Machine-learning estimates, not calculations

Compound; Theory; Remark; Result
bcc sodium(111) deposited on C40 niobium digermanide (0001); estimated r2SCAN+rVV10; -; work of separation (WoS) 1.13 J/m²
trigonal calcium magnesium nitride (0001) deposited on trigonal magnesium iodide (0001); estimated r2SCAN+rVV10; -; work of separation (WoS) 0.22 J/m²
cubic YPt3(100) deposited on orthorhombic CaAg(111); estimated r2SCAN+rVV10; -; work of separation (WoS) 3.27 J/m²
niobium(110) deposited on orthorhombic perovskite-type calcium stannate (001); estimated r2SCAN+rVV10; this method failed a lab check: a work of adhesion's change between two substrates; interfacial cleavage energy 3.8 J/m²
Fm-3m TaN(100) on Pnma TiB(001); estimated r2SCAN+rVV10; -; work of separation (WoS) 5.5 J/m²
hcp thallium(10-11) deposited on zircon-type yttrium orthovanadate (100); estimated r2SCAN+rVV10; this method failed a lab check: work of separation; work of separation (WoS) 0.48 J/m²
orthorhombic palladium diselenide (001) deposited on cubic sodium chloride (100); estimated r2SCAN+rVV10; -; work of separation (WoS) 0.23 J/m²
hexagonal zinc(0001) deposited on cubic yttrium phosphide (100); estimated r2SCAN+rVV10; -; work of separation (WoS) 1.01 J/m²
AlB2-type ytterbium disilicide (11-20) deposited on rock-salt potassium iodide (100); estimated r2SCAN+rVV10; this method failed a lab check: work of separation; work of separation (WoS) 0.36 J/m²
P63/mmc Nb2AlC(0001) on R-3m GeSb2Te4(0001); estimated r2SCAN+rVV10; this method failed a lab check: work of separation; work of separation (WoS) 2.42 J/m²
Cmc21 MoP2(010) on Fm-3m RbCl(100); estimated r2SCAN+rVV10; this method failed a lab check: work of separation; work of separation (WoS) 0.25 J/m²
zirconium(0001) deposited on Al-terminated 211 MAX-type Ti2AlC(0001); estimated r2SCAN+rVV10; this method has passed no lab check, and failed one on pairs that react; interfacial cleavage energy 3.38 J/m²